# Surrogate-model predictions for materials that may not exist

## rhombohedral Ge4As2Te7(0001)/orthorhombic FeAs2(010) heterojunction, fit 2
ML-r2SCAN+rVV10 with HSE06 band edges results
valence band offset (Ge4As2Te7 relative to FeAs2): 0.9 eV

## CdS(000-1)/Ta2AlC interface
ML-r2SCAN with HSE06 band edges results
remark: this method failed a lab check
φBn: 0.3 eV

## a-Hf0.56Al0.31Ta0.13O1.91
ML-r2SCAN results
remark: a learned potential made the glass
total dielectric constant (electronic + ionic): 16

## Sr3(BH4)3(BO3) [Cmc2_1, orthorhombic]
ML-HSE06 results
predicted band-gap energy: 6.1 eV

## Ni3Ir4 [C2/m, monoclinic]
ML-r2SCAN results
predicted band-gap energy: 0.0 eV

## Tc2PO4 [P-1, triclinic]
ML-r2SCAN results
ωp: 1.9 eV

## C2H5N9O [P2_1/c, monoclinic], (100) slab
ML-r2SCAN results
γ_surf: 0.1 J/m²

## In0.875Ga0.125As0.3125P0.6875/In0.25Al0.75As0.5Sb0.5 interface, pseudomorphic on InAs0.25P0.75(001)
ML-HSE06 + spin-orbit coupling results
remark: this method failed a lab check
conduction band offset (In0.25Al0.75As0.5Sb0.5 relative to In0.875Ga0.125As0.3125P0.6875): 0.9 eV